a-TeGaSnGeOx (Te:Ga:Sn:Ge = 59:15:14:12) / ML-r²SCAN+rVV10 (remark: a learned potential made the glass) / density: 5.4 g/cm³
amorphous Sb34S66 / ML-r²SCAN+rVV10 (remark: a learned potential made the glass) / density: 3.8 g/cm³
a-Ge–Si–Te–Se (36 at.% Ge, 28 at.% Si, 32 at.% Te and 4 at.% Se) / ML-r²SCAN+rVV10 (remark: a learned potential made the glass) / density: 4.7 g/cm³
a-AlZrSiTiOx (Al:Zr:Si:Ti = 60:22:12:6) / ML-r²SCAN+rVV10 (remark: a learned potential made the glass) / density: 3.7 g/cm³
amorphous Si36Sb35Zn20In9 oxide / ML-r²SCAN+rVV10 (remark: a learned potential made the glass) / density: 4.5 g/cm³
Mo–Ni–B amorphous alloy (38 at.% Mo, 37 at.% Ni and 25 at.% B) / ML-r2SCAN (remark: a learned potential made the glass) / density: 8.9 g/cm³
a-WSiCaOx (W:Si:Ca = 55:28:17) / ML-r²SCAN+rVV10 (remark: a learned potential made the glass) / density: 4.6 g/cm³
a-W–Te–Se–S (48 at.% W, 21 at.% Te, 8 at.% Se and 23 at.% S) / ML-r²SCAN+rVV10 (remark: a learned potential made the glass) / density: 10.2 g/cm³
a-Te-O-N (N/(N+O) = 0.58) / ML-r²SCAN+rVV10 (remark: a learned potential made the glass) / density: 5.0 g/cm³
a-As–Sb–Se (16 at.% As, 23 at.% Sb and 61 at.% Se) / ML-r²SCAN+rVV10 (remark: a learned potential made the glass) / density: 4.9 g/cm³
amorphous scandium yttrium oxide (Sc₀.₈₅Y₀.₁₅O₁.₅) / ML-r²SCAN+rVV10 (remark: a learned potential made the glass) / density: 4.1 g/cm³
a-AlLaHfOx (Al:La:Hf = 40:30:30) / ML-r²SCAN+rVV10 (remark: a learned potential made the glass) / density: 6.2 g/cm³
a-Mg–B–Se (15 at.% Mg, 68 at.% B and 17 at.% Se) / ML-r²SCAN+rVV10 (remark: a learned potential made the glass) / density: 3.6 g/cm³
a-TeNbTaOx (Te:Nb:Ta = 52:33:15) / ML-r²SCAN+rVV10 (remark: a learned potential made the glass) / density: 5.5 g/cm³
amorphous hafnium tellurium oxide (Hf₀.₉₄Te₀.₀₆O₂) / ML-r²SCAN+rVV10 (remark: a learned potential made the glass) / density: 9.2 g/cm³
a-LaTeZrOx (La:Te:Zr = 60:24:16) / ML-r²SCAN+rVV10 (remark: a learned potential made the glass) / density: 5.9 g/cm³
a-Ge–As–Te–Se (5 at.% Ge, 22 at.% As, 46 at.% Te and 27 at.% Se) / ML-r²SCAN+rVV10 (remark: a learned potential made the glass) / density: 5.1 g/cm³
a-Ge–Te–Se–S (22 at.% Ge, 47 at.% Te, 23 at.% Se and 8 at.% S) / ML-r²SCAN+rVV10 (remark: a learned potential made the glass) / density: 4.8 g/cm³
Co–Ta–Al amorphous alloy (57 at.% Co, 27 at.% Ta and 16 at.% Al) / ML-r2SCAN (remark: a learned potential made the glass) / density: 11.0 g/cm³
amorphous Si69Zr22P9 oxide / ML-r²SCAN+rVV10 (remark: a learned potential made the glass) / density: 2.8 g/cm³
amorphous W43Ta31Ti26 oxide / ML-r²SCAN+rVV10 (remark: a learned potential made the glass) / density: 5.7 g/cm³
a-As–Te–Se (16 at.% As, 18 at.% Te and 66 at.% Se) / ML-r²SCAN+rVV10 (remark: a learned potential made the glass) / density: 4.6 g/cm³
amorphous Lu82Ti18 oxide / ML-r²SCAN+rVV10 (remark: a learned potential made the glass) / density: 8.4 g/cm³
a-SnGeInAlOx (Sn:Ge:In:Al = 67:16:12:5) / ML-r²SCAN+rVV10 (remark: a learned potential made the glass) / density: 6.2 g/cm³
amorphous hafnium titanium oxide (Hf₀.₇₈Ti₀.₂₂O₂) / ML-r²SCAN+rVV10 (remark: a learned potential made the glass) / density: 8.4 g/cm³
a-InSnAlOx (In:Sn:Al = 86:8:6) / ML-r²SCAN+rVV10 (remark: a learned potential made the glass) / density: 6.7 g/cm³
a-In–As–Te (22 at.% In, 42 at.% As and 36 at.% Te) / ML-r²SCAN+rVV10 (remark: a learned potential made the glass) / density: 5.6 g/cm³
a-BAlLiOx (B:Al:Li = 46:29:25) / ML-r²SCAN+rVV10 (remark: a learned potential made the glass) / density: 2.3 g/cm³
a-HfSiLaTiOx (Hf:Si:La:Ti = 59:21:11:9) / ML-r²SCAN+rVV10 (remark: a learned potential made the glass) / density: 7.1 g/cm³
amorphous Zn35Ti32Sr27Fe6 oxide / ML-r²SCAN+rVV10 (remark: a learned potential made the glass) / density: 4.6 g/cm³
a-Zr–Te–Se–S (19 at.% Zr, 19 at.% Te, 39 at.% Se and 23 at.% S) / ML-r²SCAN+rVV10 (remark: a learned potential made the glass) / density: 4.6 g/cm³
a-Si–Te–Se (65 at.% Si, 17 at.% Te and 18 at.% Se) / ML-r²SCAN+rVV10 (remark: a learned potential made the glass) / density: 3.5 g/cm³